Estimated by a model fitted to DFT

La2O3 (space group P-3m1), Ta migration by the interstitial mechanism, hexagonal, charge +2 by ML-estimated r²SCAN => migration barrier 1.72 eV
β-Ga2O3 (space group C2/m), nearest-neighbor W_Ga–Y_Ga pair by ML-HSE06 (remark: shallow levels aren't counted) => E(+/0) - E_VBM 3.53 eV
2H-WS2 (space group P63/mmc), La on W's site next to Zr on W's site by ML-HSE06 (remark: shallow levels aren't counted) => E(2-/3-) - E_VBM 1.33 eV
B1 MgO, nearest-neighbor N_O–C_i pair by ML-HSE06 (remark: shallow levels aren't counted) => E(-/2-) - E_VBM 5.84 eV
α-quartz O2Si (space group P3221), Br_i migration, charge state +1 by ML-predicted r²SCAN => migration barrier 0.63 eV
rock-salt CTi (space group Fm-3m), migration of the Ge_Ti–V_Ti pair by surrogate r²SCAN => migration barrier 4.73 eV
ZB AsGa, nearest-neighbor C_As–Fe_i pair by estimated HSE06 => Eb ((C_As-Fe_i)′ formed from C_As′ + Fe_i^×, > 0 is attractive) 0.15 eV
m-HfO2, nearest-neighbor C_O–Co_i pair by surrogate HSE06 (remark: shallow levels aren't counted) => E_CBM - E(6+/5+) 3.84 eV